| compound | symmetry | case | functional | remark | result |
|---|---|---|---|---|---|
| Y4InSnN2 | #12 | - | ML-DFT (PBEsol) | - | E_form -1.22 eV/atom |
| single-layer antimonene supported on NiSi2 (111) | - | - | ML-r2SCAN+rVV10 with HSE06 band edges | this method failed a lab check | n-SBH 0.89 eV |
| Ba2Cu3O5 | #65 | - | ML-r2SCAN meta-GGA | - | mean linear CTE at 300 K 12.5 ppm/K |
| LaInO3 | #167 | La vacancy (v_La) diffusion, ion charge: 3, path: the easiest | ML-r2SCAN on a learned potential's paths | - | E_m 3.02 eV |
| Th6RhIrPt2 | #146 | - | ML-r2SCAN meta-GGA | - | incompressibility 96 GPa |
| Ag3Sn on 4H-SiC(000-1) | - | - | ML-r2SCAN with HSE06 band edges | this method failed a lab check | n-SBH 2.62 eV |
| Ca2(PO3)(OH)3 | #11 | O_i | ML-DD-RSH-CAM | further charges may be stable | (0/+1) donor level above the valence band 2.86 eV |
| BeSnP2 | #115 | - | ML-HSE06 hybrid DFT | - | predicted band gap 1.27 eV |
| CsCa(NO2)3 | #146 | - | ML-r2SCAN meta-GGA | - | incompressibility 26.5 GPa |
| orthorhombic SrCaSi (001) contacted by hexagonal Nb4AlC3 (0001) | - | - | ML-r2SCAN+rVV10 with HSE06 band edges | this method failed a lab check | n-SBH 0.37 eV |
| hexagonal MgB2 (10-10)/hexagonal BN (0001) | - | - | ML-r2SCAN+rVV10 | this method failed a lab check | work per unit area to separate the interface into two free surfaces 0.39 J/m² |
| Pm-3n Nb3Te(111) on P21/c CaTiSiO5(100) | - | - | ML-r2SCAN+rVV10 | this method failed a lab check | work per unit area to separate the interface into two free surfaces 1.71 J/m² |
| Ba2MgAs2 | #14 | - | ML-r2SCAN+rVV10 | - | predicted band gap 1.45 eV |
| SrLa7C4 | #62 | (001) facet | ML-r2SCAN meta-GGA | - | workfunction 2.56 eV |
| Mg6Ge2Si | #71 | (013) facet, from the bulk band edges | ML-HSE06 hybrid DFT | - | IP 3.47 eV |
| amorphous B68Mn32 oxide | - | - | ML-r2SCAN+rVV10 | a learned potential made the glass | Young's modulus of elasticity 43.8 GPa |
| Rh5Al3 | #55 | (100) facet | ML-r2SCAN meta-GGA | - | workfunction 4.41 eV |
| junction between KNbO3 and PbSnO3, coherently strained to (001)-oriented KTa0.5Nb0.5O3 | - | - | an ML model of a dielectric-dependent hybrid with spin–orbit coupling | this method failed a lab check | valence band offset ΔE_v (positive if lower in PbSnO3) -0.40 eV |
| amorphous Ta83Sr12Al5 oxide | - | - | ML-r2SCAN with HSE06's shift | a learned potential made the glass; this method failed a lab check | predicted band gap energy by the Tauc method 4.73 eV |
| Cs3B3OSe4S | #193 | (10-11) facet | ML-r2SCAN meta-GGA | - | E_surf 0.15 J/m² |
| PtCoO2 on diamond(111) | - | - | ML-r2SCAN with HSE06 band edges | this method failed a lab check | n-SBH 3.80 eV |
| wolframite-type MgWO4 (010)/Re (0001) interface | - | - | ML-r2SCAN+rVV10 | this method failed a lab check | reversible work per unit area to separate the interface into two free surfaces 1.01 J/m² |
| amorphous La58N42 oxide | - | - | ML-r2SCAN with HSE06's shift | a learned potential made the glass; this method failed a lab check | predicted band gap energy by the Tauc method 4.22 eV |
| BL TaI | - | - | ML-r2SCAN+rVV10 | this method failed a lab check | energy per unit area required to separate the layers 0.307 J/m² |
| amorphous Te6Se94 | - | - | ML-r2SCAN+D3 | a learned potential made the glass | formation energy per atom (ΔE_f) 0.09 eV/atom |
| Cmc21 Y3GaO6(110) on P21/c Mg3P2O8(011) | - | - | ML-r2SCAN+rVV10 with HSE06 band edges | - | valence band offset ΔE_v (positive if lower in Mg3P2O8) 1.37 eV |
| a-B0.43Al0.41Si0.16O1.58 | - | - | ML-r2SCAN+rVV10 | a learned potential made the glass | Young's modulus of elasticity 69 GPa |
| a-Ta0.68Si0.32OxNy (N/(N+O) = 0.09) | - | - | ML-HSE06 hybrid DFT | a learned potential made the glass | predicted electronic gap counting tail states 4.06 eV |
| Nb4CN2 | C2/m | - | ML-r2SCAN meta-GGA | - | shear modulus μ 142 GPa |
| NdAsS2 | #4 | - | ML-r2SCAN+rVV10 | - | static dielectric constant κ 17.8 |
| Zr3Si2 contact on AlGaN2 (000-1) | - | - | ML-r2SCAN with HSE06 band edges | this method failed a lab check | n-SBH 1.74 eV |
| junction between In0.75Al0.25As and In0.375Al0.625P, coherently strained to (110)-oriented InP | - | - | ML-HSE06 with spin–orbit coupling | this method failed a lab check | conduction band offset ΔE_c (positive if lower in In0.75Al0.25As) 0.32 eV |